Learned estimates of DFT results.

Crystal & Space group & Case & Method & Result \\
\hline
CaLaAg4Si4 & P4/mmm, #123 & - & ML-r²SCAN & heat of formation with spin-orbit effects included -0.40 eV atom⁻¹ \\
NiFe2O6 & P-31m, #162 & at 300 K & ML-r2SCAN+U & c-axis phonon thermal conductivity k_ph 12.9 W/(m·K) \\